According to ML-r2SCAN with HSE06 band edges, lanthanum monoselenide on a 3C-SiC (001) substrate (remark: this method failed a lab check) has an electron barrier of 0.71 eV.